Values estimated by a neural network:

Q: What does ML-r2SCAN give for the P_Mg–Mg_P double antisite in magnesium phosphide in P-3m1, No. 164 (charge: 0)?
A: The formation energy of a close antisite pair is 4.4 eV.

Q: What does ML-r²SCAN+rVV10 give for NaPb2BiSe4 in P2/m, No. 10?
A: The electron band mass is 0.17 m_0.